crystal & symmetry & case & method & result \\
\hline
NaCa$_{3}$TaS$_{6}$ & R-3c & at 300 K & ML-r2SCAN+rVV10 & isotopically pure lattice thermal conductivity 1.59 W/(m K) \\
Ca$_{4}$Mg$_{2}$P$_{3}$N$_{9}$ & R-3m & at 300 K & ML-r2SCAN meta-GGA & isotopically pure lattice thermal conductivity 5.2 W/(m K) \\
CaMgTe2 & Fd-3m & at 300 K & ML-r2SCAN+rVV10 & isotopically pure lattice thermal conductivity 2.95 W/(m K) \\
BaPo(BO$_{3}$)$_{2}$ & R-3 & at 300 K & ML-r2SCAN meta-GGA & isotopically pure lattice thermal conductivity 1.98 W/(m K) \\
TiTa(AsO$_{4}$)$_{3}$ & R3c & at 300 K & ML-r2SCAN meta-GGA & isotopically pure lattice thermal conductivity 1.45 W/(m K) \\
LaMg$_{4}$B$_{2}$C$_{2}$N$_{5}$ & P-1 & at 300 K & ML-r2SCAN meta-GGA & isotopically pure lattice thermal conductivity 5.5 W/(m K) \\
CaCdTi2O6 & Pm & at 300 K & ML-r2SCAN meta-GGA & isotopically pure lattice thermal conductivity 2.92 W/(m K) \\
KAlSi$_{3}$O$_{8}$ & P-1 & at 300 K & ML-r2SCAN meta-GGA & isotopically pure lattice thermal conductivity 1.83 W/(m K) \\
In2Ge2S3 & I213 & - & ML-r2SCAN meta-GGA & mean lattice thermal conductivity with one isotope of each element at 300 K by the Boltzmann equation in r2SCAN 1.01 W/(m K) \\
BaSnS$_{2}$ & P-31m & - & ML-r2SCAN meta-GGA & mean lattice thermal conductivity with one isotope of each element at 300 K by the Boltzmann equation in r2SCAN 1.18 W/(m K) \\
NdBiO$_{3}$ & P2$_{1}$/c & - & ML-r2SCAN meta-GGA & mean lattice thermal conductivity with one isotope of each element at 300 K by the Boltzmann equation in r2SCAN 2.30 W/(m K) \\
MgCaZnP$_{2}$ & Cmc2$_{1}$ & at 300 K & ML-r2SCAN+rVV10 & isotopically pure lattice thermal conductivity 3.8 W/(m K) \\
Be$_{2}$Ga$_{2}$O$_{5}$ & Pna2$_{1}$ & temperature: 300 & ML-r2SCAN meta-GGA & mean lattice thermal conductivity with one isotope of each element at 300 K by the Boltzmann equation in r2SCAN 7.5 W/(m K) \\
Ca$_{6}$Ta$_{3}$Co$_{3}$SnO$_{19}$ & Cmc2$_{1}$ & at 300 K & ML-r2SCAN meta-GGA & isotopically pure lattice thermal conductivity 2.28 W/(m K) \\
BeSnAs2 & I-42d & - & ML-r2SCAN+rVV10 & mean lattice thermal conductivity with one isotope of each element at 300 K by the Boltzmann equation in r2SCAN 27.8 W/(m K) \\
Be$_{3}$ZnBP$_{17}$ & P2$_{1}$ & - & ML-r2SCAN meta-GGA & mean lattice thermal conductivity with one isotope of each element at 300 K by the Boltzmann equation in r2SCAN 13.8 W/(m K) \\
LaV$_{3}$O$_{9}$ & P6$_{3}$/m & temperature: 300 & ML-r2SCAN meta-GGA & mean lattice thermal conductivity with one isotope of each element at 300 K by the Boltzmann equation in r2SCAN 1.31 W/(m K) \\
CsScCaO$_{3}$ & C2/c & temperature: 300 & ML-r2SCAN meta-GGA & mean lattice thermal conductivity with one isotope of each element at 300 K by the Boltzmann equation in r2SCAN 4.0 W/(m K) \\
Au$_{4}$ICl$_{3}$ & Cmm2 & at 300 K & ML-r2SCAN+rVV10 & isotopically pure lattice thermal conductivity 0.55 W/(m K) \\
Na2InHgPRh2Se5 & Ccc2 & temperature: 300 & ML-r2SCAN+rVV10 & mean lattice thermal conductivity with one isotope of each element at 300 K by the Boltzmann equation in r2SCAN 0.96 W/(m K) \\
MgCoCl$_{4}$ & P2/m & at 300 K & ML-r2SCAN+rVV10 & isotopically pure lattice thermal conductivity 4.7 W/(m K) \\
HgMgS2 & P-4m2 & temperature: 300 & ML-r2SCAN+rVV10 & mean lattice thermal conductivity with one isotope of each element at 300 K by the Boltzmann equation in r2SCAN 2.02 W/(m K) \\
Ba$_{3}$Si$_{2}$O$_{7}$ & P6$_{3}$ & temperature: 300 & ML-r2SCAN meta-GGA & mean lattice thermal conductivity with one isotope of each element at 300 K by the Boltzmann equation in r2SCAN 1.18 W/(m K) \\
Cs3SmSb2 & P1 & - & ML-r2SCAN+rVV10 & mean lattice thermal conductivity with one isotope of each element at 300 K by the Boltzmann equation in r2SCAN 0.34 W/(m K) \\